| compound | space group | method | result |
|---|---|---|---|
| HfMg2Ir4SeO12 | P4mm | ML-DFT-r2SCAN | net magnetization 0.01 T |
| K2HgZnH4 | I-42m | ML-DFT-r2SCAN | electron effective mass m_n* (density of states) 1.5 m₀ |
| Cs3Rb3Mn4Cd2F18 | R3m | ML-r²SCAN+U+rVV10 shifted to the HSE06 gap | long-wavelength limit of the optical refractive index n_∞ 1.54 |
| γ-AgMgSb | - | ML-r²SCAN+rVV10 | mean interband ε″ (800–2500 nm) 5 |
| PdSi2Zn3 | P3m1 | ML-DFT-r2SCAN | reflectivity for light of wavelength 650 nm 55 % |
| luberoite (Pt5Se4) | - | ML-DFT-r2SCAN | lowest plasmon frequency 19 eV |
| La2Mn4IrPd | P-6 | ML-DFT-r2SCAN | solar absorptance α_s (opaque) 45 % |
| TaPd4Pt | C2/m | ML-DFT-r2SCAN | interband contribution to ε_2 at 0.75 eV 52 |
| MoIrCo3RhSi2 | Pmm2 | ML-DFT-r2SCAN | maximum on-site magnetic moment 1.7 μB |
| CaSePb | Pmm2 | ML-r²SCAN+rVV10 | vibrational Helmholtz energy A_vib at 600 K -228 meV/atom |
| Be2C(111) (Fm-3m) on a XeIF7(112) (I4/m) substrate | - | ML-r²SCAN+rVV10 | shortest nearest-neighbour distance across the interface 1.5 Å |
| Sr3NpO6 | P6_3/mmc | ML-r²SCAN+U | estimated minimum vertical gap between the valence and conduction bands 2.6 eV |